Surrogate-model predictions

With ML-HSE06, we obtain for Cd on Si's site next to interstitial Li in β-Si3N4 a binding energy (positive if they attract) (Fermi level at the valence band's top) of 0.49 eV. Calculations on interstitial tantalum diffusion in ZrO2 (space group P42/nmc) (tetragonal, charge +5) with ML-predicted r2SCAN yield a migration barrier of 2.86 eV. Calculations on the complex formed by substitutional vanadium and a Fe interstitial defect in c-silicon with surrogate HSE (remark: shallow levels aren't counted) yield a trap level Et − Ev (+1/0) of 0.66 eV. With surrogate r2SCAN, we obtain for diffusing Cr interstitials, q = +1 in cubic BN a kinetic barrier to long-range diffusion of 2 eV. With ML-estimated HSE06, we obtain for the first-neighbour pair formed by an interstitial Ga atom and an extra C atom between lattice sites in wurtzite GaN a binding energy (positive if they attract) (C_i(-1) + Ga_i(+1) → C_i–Ga_i(0)) of 2.55 eV. Calculations on Zr(i), q = +2 in GaSb (space group F-43m) (zinc-blende) with ML-estimated HSE06 yield a long-range migration barrier of 1.55 eV. Calculations on Be on Al's site next to Ti on Al's site in α-Al2O3 with ML-HSE06 (remark: shallow levels aren't counted) yield a distance of the 0/-1 level below the conduction band of 3.48 eV. With surrogate HSE06, we obtain for a vacancy of Ge next to interstitial Ni in diamond-cubic Ge (space group Fd-3m) a binding energy with the Fermi level at mid-gap of 1.31 eV.